Machine-learning estimates, not calculations

compound	space group	case	theory	result
anatase (titanium dioxide)	-	Vac_O-Sr_Ti associate	ML-predicted HSE	complex binding energy (> 0 is attractive) for Sr_Ti⁰ + Vac_O⁺² ⇌ (Sr_Ti-Vac_O)⁺² 0.43 eV
zinc telluride	-	Sr_Zn-Lu_Zn associate	ML-estimated HSE	complex binding energy (> 0 is attractive) for Lu_Zn⁺¹ + Sr_Zn⁰ ⇌ (Lu_Zn-Sr_Zn)⁺¹ 0.05 eV
cubic yttrium oxide	-	Sn_Y-B_Y associate	ML-predicted HSE	complex binding energy (> 0 is attractive) for E_F at midgap 0.58 eV
2H-tungsten disulfide	-	Liᵢ-B_W associate	ML-HSE	complex binding energy (> 0 is attractive) for B_W⁻¹ + Liᵢ⁺¹ ⇌ (B_W-Liᵢ)⁰ 0.88 eV
ZrSiO4	I41/amd	F on O's site next to Mg on Si's site	surrogate HSE	complex binding energy (> 0 is attractive) for F_O⁻¹ + Mg_Si⁻² ⇌ (F_O-Mg_Si)⁻³ -0.35 eV
α-quartz silica	-	Liᵢ-As_Si associate	ML-estimated HSE	complex binding energy (> 0 is attractive) for As_Si⁺¹ + Liᵢ⁺¹ ⇌ (As_Si-Liᵢ)⁺² -1.31 eV
4H-SiC	P63mc	Au on C's site next to interstitial O	ML-predicted HSE	complex binding energy (> 0 is attractive) for Au_C⁻¹ + Oᵢ⁻² ⇌ (Au_C-Oᵢ)⁻³ 0.52 eV
zinc-blende ZnS	F-43m	Si on Zn's site next to Ti on Zn's site	ML-predicted HSE	complex binding energy (> 0 is attractive) for Si_Zn⁺² + Ti_Zn⁺² ⇌ (Si_Zn-Ti_Zn)⁺⁴ -1.58 eV
gallium nitride	-	Sr_Ga-Mg_Ga associate	ML-HSE	complex binding energy (> 0 is attractive) for Mg_Ga⁻¹ + Sr_Ga⁰ ⇌ (Mg_Ga-Sr_Ga)⁻¹ 0.29 eV
CuAu-I ordered In₀.₅Ga₀.₅As	-	Hᵢ-Cu_Ga associate, ordered mixed crystal	ML-predicted HSE	complex binding energy (> 0 is attractive) for Cu_Ga⁻² + Hᵢ⁺¹ ⇌ (Cu_Ga-Hᵢ)⁻¹ 1.14 eV
wurtzite beryllium oxide	P6₃mc	Sc_Be-Sc_Be associate	surrogate HSE	complex binding energy (> 0 is attractive) for Sc_Be⁺¹ + Sc_Be⁺¹ ⇌ (Sc_Be-Sc_Be)⁺² -0.66 eV
zinc selenide	-	Fe_Zn-Be_Zn associate	surrogate HSE	complex binding energy (> 0 is attractive) for Be_Zn⁰ + Fe_Zn⁰ ⇌ (Be_Zn-Fe_Zn)⁰ 0.1 eV